Machine-learning estimates, not calculations

With estimated HSE06, we obtain for a zirconium–sulfur defect pair (Zr_Hf–S_O) in polar orthorhombic HfO2 in Pca21, No. 29 (remark: shallow levels aren't counted) a transition level above valence band (+4/+2) of 1.42 eV.